Surrogate-model predictions

Q: What does surrogate DFT (r2SCAN) give for Se migration by the interstitial mechanism in BN (F-43m) (zinc-blende, charge +2)?
A: The migration barrier is 2.31 eV.

Task: estimate the ML-hybrid DFT (HSE06) result for interstitial Cl next to interstitial Fe in monoclinic ZrO2 (P21/c).
Answer: association energy ((Cl<sub>i</sub>-Fe<sub>i</sub>)<sup>2-</sup> from Cl<sub>i</sub><sup>-</sup> + Fe<sub>i</sub><sup>-</sup>, isolated defects minus complex) 0.34 eV

Task: estimate the ML-predicted hybrid DFT (HSE06) result for a potassium–cadmium defect pair (K<sub>Ge</sub>–Cd<sub>Ge</sub>) in rutile germanium dioxide (P4<sub>2</sub>/mnm, tetragonal) (remark: shallow levels aren't counted).
Answer: (-/2-) charge transition level above the VBM 1.48 eV

Q: What does surrogate DFT (r2SCAN) give for oxygen diffusing interstitially in wurtzite gallium nitride (2- charge state)?
A: The migration barrier is 1.6 eV.

Task: estimate the ML-estimated DFT (r2SCAN) result for vacancy-mediated vanadium diffusion on the silicon sublattice in 4H-silicon carbide (neutral charge state).
Answer: migration barrier 4.71 eV

Task: estimate the ML-estimated hybrid DFT (HSE06) result for a beryllium–indium defect pair (Be<sub>i</sub>–In<sub>Ge</sub>) in germanium-I.
Answer: association energy ((In<sub>Ge</sub>-Be<sub>i</sub>)<sup>+</sup> from In<sub>Ge</sub><sup>-</sup> + Be<sub>i</sub><sup>2+</sup>, isolated defects minus complex) 0.86 eV

Task: estimate the ML-predicted hybrid DFT (HSE06) result for a manganese–yttrium defect pair (Mn<sub>i</sub>–Y<sub>Hf</sub>) in baddeleyite-type hafnium oxide (remark: shallow levels aren't counted).
Answer: (4+/3+) charge transition level below the CBM 4.82 eV

Task: estimate the ML-estimated hybrid DFT (HSE06) result for a sulfur–beryllium defect pair (S<sub>O</sub>–Be<sub>Al</sub>) in theta-alumina (remark: shallow levels aren't counted).
Answer: (0/-) charge transition level above the VBM 2.23 eV

Q: What does ML-hybrid DFT (HSE06) give for a sodium–nitrogen defect pair (Na<sub>i</sub>–N<sub>i</sub>) in c-silicon (remark: shallow levels aren't counted)?
A: The (+/0) charge transition level above the VBM is 0.26 eV.

Task: estimate the ML-predicted hybrid DFT (HSE06) result for a fluorine–boron defect pair (F<sub>As</sub>–B<sub>Ga</sub>) in zinc-blende gallium arsenide.
Answer: association energy ((B<sub>Ga</sub>-F<sub>As</sub>)<sup>2-</sup> from B<sub>Ga</sub><sup>0</sup> + F<sub>As</sub><sup>2-</sup>, isolated defects minus complex) 0.44 eV

Task: estimate the ML-estimated DFT (r2SCAN) result for F migration by the interstitial mechanism in SrTiO3 (I4/mcm) (tetragonal, charge +1).
Answer: migration barrier 1.76 eV

Q: What does ML-hybrid DFT (HSE06) give for a vacancy–gallium defect pair (V<sub>W</sub>–Ga<sub>W</sub>) in 2H-tungsten disulfide (P6<sub>3</sub>/mmc, hexagonal) (remark: shallow levels aren't counted)?
A: The (0/-) charge transition level above the VBM is 0.3 eV.

Task: estimate the surrogate DFT (r2SCAN) result for silicon diffusing interstitially in β-gallium oxide (neutral charge state).
Answer: migration barrier 0.63 eV

Q: What does ML-estimated hybrid DFT (HSE06) give for a manganese–tantalum defect pair (Mn<sub>i</sub>–Ta<sub>Hf</sub>) in HZO (Pc, monoclinic) (ordered alloy) (remark: shallow levels aren't counted)?
A: The (5+/4+) charge transition level above the VBM is 1.29 eV.

Task: estimate the ML-estimated hybrid DFT (HSE06) result for a vacancy–iron defect pair (V<sub>Zn</sub>–Fe<sub>Zn</sub>) in zinc-blende ZnTe.
Answer: association energy ((Fe<sub>Zn</sub>-V<sub>Zn</sub>)<sup>0</sup> from Fe<sub>Zn</sub><sup>0</sup> + V<sub>Zn</sub><sup>0</sup>, isolated defects minus complex) 0.31 eV

Task: estimate the ML-estimated hybrid DFT (HSE06) result for a nickel–magnesium defect pair (Ni<sub>i</sub>–Mg<sub>Ga</sub>) in cubic gallium antimonide.
Answer: association energy (neutral pair from neutral constituents, isolated defects minus complex) 0.27 eV

Task: estimate the ML-hybrid DFT (HSE06) result for a fluorine–carbon defect pair (F<sub>i</sub>–C<sub>i</sub>) in α-quartz silica (P3<sub>2</sub>21, trigonal) (remark: shallow levels aren't counted).
Answer: (-/3-) charge transition level above the VBM 6.58 eV

Task: estimate the ML-predicted hybrid DFT (HSE06) result for an yttrium–titanium defect pair (Y<sub>Cd</sub>–Ti<sub>Cd</sub>) in zinc-blende cadmium telluride.
Answer: association energy ((Ti<sub>Cd</sub>-Y<sub>Cd</sub>)<sup>3+</sup> from Ti<sub>Cd</sub><sup>2+</sup> + Y<sub>Cd</sub><sup>+</sup>, isolated defects minus complex) -0.49 eV

Q: What does ML-estimated hybrid DFT (HSE06) give for a scandium–carbon defect pair (Sc<sub>Si</sub>–C<sub>Si</sub>) in β-silicon nitride (P6<sub>3</sub>/m, hexagonal)?
A: The association energy ((C<sub>Si</sub>-Sc<sub>Si</sub>)<sup>-</sup> from C<sub>Si</sub><sup>0</sup> + Sc<sub>Si</sub><sup>-</sup>, isolated defects minus complex) is 0.57 eV.

Q: What does estimated hybrid DFT (HSE06) give for Al on Mg's site next to interstitial Na in MgO (Fm-3m) (remark: shallow levels aren't counted)?
A: The (2+/0) charge transition level above the VBM is 6.33 eV.

Q: What does ML-predicted hybrid DFT (HSE06) give for a chromium–rhenium defect pair (Cr<sub>i</sub>–Re<sub>Ga</sub>) in IGZO (P2/m, monoclinic) (ordered alloy) (remark: shallow levels aren't counted)?
A: The (3+/2+) charge transition level above the VBM is 1.66 eV.

Task: estimate the ML-predicted hybrid DFT (HSE06) result for a copper–yttrium defect pair (Cu<sub>i</sub>–Y<sub>In</sub>) in bixbyite indium oxide (Ia-3, cubic) (remark: shallow levels aren't counted).
Answer: (3+/2+) charge transition level above the VBM 0.27 eV

Task: estimate the ML-predicted hybrid DFT (HSE06) result for an yttrium–tin defect pair (Y<sub>In</sub>–Sn<sub>In</sub>) in ZB indium phosphide.
Answer: association energy ((Sn<sub>In</sub>-Y<sub>In</sub>)<sup>+</sup> from Sn<sub>In</sub><sup>+</sup> + Y<sub>In</sub><sup>0</sup>, isolated defects minus complex) 0 eV

Task: estimate the ML-predicted hybrid DFT (HSE06) result for an oxygen–fluorine defect pair (O<sub>i</sub>–F<sub>i</sub>) in anatase titanium dioxide.
Answer: association energy ((F<sub>i</sub>-O<sub>i</sub>)<sup>+</sup> from F<sub>i</sub><sup>0</sup> + O<sub>i</sub><sup>+</sup>, isolated defects minus complex) 0.62 eV